formula, symmetry, theory, remark, estimated VBM–CBM gap [eV]
PrBr2Cl, P21/m, ML-r²SCAN+rVV10, 4f levels left out, 3.93
monoclinic Nb2 O9 Ra3 Ti1, "C2/m, #12", ML-r²SCAN+U, -, 0.00
orthorhombic Cu1 In4 Sn1 Sr2, "Amm2, #38", ML-r2SCAN, -, 0.00
monoclinic O7 Pb1 Sr1 V2, "Cc, #9", ML-r²SCAN+rVV10, -, 3.14